- CsNaIn2I8 [P-3]: ML-r²SCAN+rVV10 predicted energy band gap 2.81 eV
- SrZrGe2O7 [P2_1/c, monoclinic]: ML-r²SCAN+rVV10 predicted energy band gap 4.55 eV